According to ML-r2SCAN, Au11LaPt [C2/m] has a formation energy of -0.3 eV per atom.
At the ML-r2SCAN+rVV10 on a learned potential's paths level, Al interstitial migration in ordered AlP0.5As0.5 [P-4m2] (ion charge: 3, path: the easiest) shows a barrier height for migration of 1.1 eV.
At the ML-r2SCAN level, AlH2O4Sc [C2/m] shows a r2SCAN electronic dielectric constant of 3.2.
At the ML-r2SCAN+U level, a neutral O vacancy in FePO4 [C2221] (O-rich) shows an energy of formation of 4.0 eV.